Machine-learning estimates for possibly hypothetical materials

monoclinic AuP2PrSe6 (#14); ML-r²SCAN+rVV10 shifted to the HSE06 gap; direct absorption onset at α = 10 μm⁻¹: 2.7 eV
Ba4N2S (Cmcm); ML-r²SCAN shifted to the HSE06 gap; direct absorption onset at α = 10 μm⁻¹: 2.2 eV
triclinic Al7O48RuSi16 (#1); ML-r²SCAN+rVV10 shifted to the HSE06 gap; direct absorption onset at α = 10 μm⁻¹: 5.0 eV
rhombohedral CoO3S (#148); ML-r²SCAN shifted to the HSE06 gap; direct absorption onset at α = 10 μm⁻¹: 5.0 eV